| Compound | Symmetry | Method | Predicted band-gap energy [eV] |
|---|---|---|---|
| Cu3TaTe4 | P-42m | ML-DFT-HSE06 | 1.62 |